Estimates, from a fitted model

Each compound, then its ML-estimated energy gap [electron volts]
MgBeCuS3 = 2.79
GeSiTe2.96Se0.04 = 0.80
NaBTe2O6 = 4.03
NbCu3Se1.54S2.46 = 2.28
In2Os = 0.13
KH3Se1.94S0.06O6 = 4.90
CaSe0.75S0.25 = 3.99
Al1.94Ga0.06Se3 = 3.07
HfP2O6 (R3, #146) = 6.38
Ag2CdGeO4 = 1.90
C2/c Li2Hg3Se4 = 1.37
V0.95Cr0.05I2 = 2.69
Li5La4Mn2ReO16 = 2.10
Mg2Ti0.25Ge0.75O4 = 4.50
Ba2EuTaO6 = 3.83
As3N4.98O0.02 = 2.62
Ca2InBi3Se8 = 0.83
Co1.84Ni0.16PBrO4 = 3.62
Pna21 LaB0.2Er0.8S3 = 2.36
CaLi2Si0.5Ge0.5 = 0.93
Ag2SnP2S5.94Se0.06 = 2.21
Fe0.17Zr0.99Ti0.01Se2 = 0.39
Ga1.36Sb0.64S0.3 = 0.69
ordered Cd0.8Hg0.2S = 1.84